| Crystal | Method | Remark | Predicted band gap excluding tail states [eV] |
|---|---|---|---|
| melt-quenched amorphous tin-tellurium-selenium (36 at.% Sn, 12 at.% Te and 52 at.% Se) | ML-r²SCAN+D3 | a learned potential made the glass | 1.25 |